# Machine-learning estimates for real and hypothetical materials (not first-principles results)

## Au₄Ru₃Cu₂Zn₅La₂ (space group R-3m)
ML-r2SCAN meta-GGA results
hydrostatic bulk modulus: 119 GPa

## BiTa₄ZrC₄ (space group P6₃/mmc)
ML-r2SCAN meta-GGA results
hydrostatic bulk modulus: 213 GPa

## BaPdTeO6 (space group P-31c)
ML-r2SCAN meta-GGA results
hydrostatic bulk modulus: 98 GPa

## VZr₃As₆O₂₄ (space group P1)
ML-r²SCAN+U results
hydrostatic bulk modulus: 35 GPa

## PtPd₂Zr (space group Pmmn)
ML-r2SCAN meta-GGA results
hydrostatic bulk modulus: 200 GPa

## PtPd₄Co (space group C2/m)
ML-r2SCAN meta-GGA results
hydrostatic bulk modulus: 193 GPa

## SnTi₃O₇ (space group P-1)
ML-r2SCAN meta-GGA results
hydrostatic bulk modulus: 109 GPa

## ZnRhYGe₂ (space group I-4m2)
ML-r2SCAN meta-GGA results
hydrostatic bulk modulus: 118 GPa

## BaB2C2 (space group P4/mbm)
ML-r2SCAN meta-GGA results
hydrostatic bulk modulus: 107 GPa

## Sr3Sn4Au2 (space group C2/m)
ML-r2SCAN meta-GGA results
hydrostatic bulk modulus: 44 GPa

## Ga₃MoTi₂ (space group Cmmm)
ML-r2SCAN meta-GGA results
hydrostatic bulk modulus: 146 GPa

## Zn₃Pt₃Ir₂ (space group Pmmm)
ML-r2SCAN meta-GGA results
hydrostatic bulk modulus: 232 GPa

## AgIrSeO6 (space group P-31c)
ML-r2SCAN meta-GGA results
hydrostatic bulk modulus: 79 GPa

## RbTmSeO₃Cl₂ (space group P2₁/c)
ML-r2SCAN meta-GGA results
hydrostatic bulk modulus: 25 GPa

## TiRu2 (space group P-3m1)
ML-r2SCAN meta-GGA results
hydrostatic bulk modulus: 249 GPa

## AgSn₃Y₂ (space group R-3m)
ML-r2SCAN meta-GGA results
hydrostatic bulk modulus: 68 GPa

## VYF₆ (space group Fm-3m)
ML-r²SCAN+U results
hydrostatic bulk modulus: 96 GPa

## Co2InGe (space group P4/mmm)
ML-r2SCAN meta-GGA results
hydrostatic bulk modulus: 150 GPa

## Zn₅Cu₄Pd (space group P4/mmm)
ML-r2SCAN meta-GGA results
hydrostatic bulk modulus: 138 GPa

## AuPd₂Hf₃ (space group P4/mmm)
ML-r2SCAN meta-GGA results
hydrostatic bulk modulus: 158 GPa

## N10H2F4 (space group P21/c)
ML-r²SCAN+rVV10 results
hydrostatic bulk modulus: 14 GPa

## CdLaRbTe₃ (space group Cmcm)
ML-r²SCAN+rVV10 results
hydrostatic bulk modulus: 19 GPa

## TiMnAcAl (space group I-4m2)
ML-r2SCAN meta-GGA results
hydrostatic bulk modulus: 57 GPa

## SiPd₇ (space group Fmmm)
ML-r2SCAN meta-GGA results
hydrostatic bulk modulus: 183 GPa

## MoCrB₂ (space group Amm2)
ML-r2SCAN meta-GGA results
hydrostatic bulk modulus: 287 GPa

## Zn₆Sc₆Ca (space group I-43m)
ML-r2SCAN meta-GGA results
hydrostatic bulk modulus: 69 GPa

## CrBaAsO (space group Cmmm)
ML-r2SCAN meta-GGA results
hydrostatic bulk modulus: 66 GPa

## Nb₂MnHo₂Ge (space group I4mm)
ML-r2SCAN meta-GGA results
hydrostatic bulk modulus: 90 GPa

## C₁₂H₈SrCl₂O₅ (space group P-1)
ML-r²SCAN+rVV10 results
hydrostatic bulk modulus: 16 GPa

## LaRuGa5 (space group P4/mmm)
ML-r2SCAN meta-GGA results
hydrostatic bulk modulus: 87 GPa

## W₆Pt₈Ga₆Sc₃Pr₃ (space group R32)
ML-r2SCAN meta-GGA results
hydrostatic bulk modulus: 163 GPa

## TiNbNi9Al (space group P4mm)
ML-r2SCAN meta-GGA results
hydrostatic bulk modulus: 217 GPa